# A fitted model's guesses (not simulated directly)

formula & space group & method & maximum plasma energy ħω_p [eV] \\
\hline
LaMg₈Pd₄ & I4/mmm & ML-r²SCAN & 4.40 \\
Y4Ag4Sn3Ge & P-62m & ML-r²SCAN & 2.06 \\